Predictions of a model fitted to DFT for possibly hypothetical materials (not first-principles results).

tetragonal Ru3ScZr2 [P4/mmm] was studied in ML-r2SCAN meta-GGA, where its E_f equals -0.7 eV per atom.

tetragonal AgLaRbSi2Te6 [P43212] (temperature: 300 K) was studied in ML-r2SCAN meta-GGA, where its lattice thermal conductivity without isotope scattering equals 0.3 W/mK.

Within an ML model of the study of a defect (r²SCAN+rVV10, against HSE06's band edges), beryllium substituting for boron in cubic AsB4Sb3 [P-43m] (remark: further charges may be stable) is found to have a defect formation energy for a midgap Fermi level, minimized over the allowed atomic chemical potentials of 0.2 eV.

Within ML-r2SCAN meta-GGA, the (10-10) surface of NaAsO3NH3 [P63] is found to have a valence band maximum below the vacuum level of 6.1 eV.